Machine-learning estimates, not calculations

estimated HSE06 gives the chromium–potassium complex (Cr$_{\mathrm{i}}$–K$_{\mathrm{i}}$) in low quartz (silicon(IV) oxide) a binding energy E$_b$ (Cr$_{\mathrm{i}}^{0}$ + K$_{\mathrm{i}}^{+}$ ⇌ (Cr$_{\mathrm{i}}$–K$_{\mathrm{i}}$)$^{+}$, energy released on pairing) of 0.5 eV.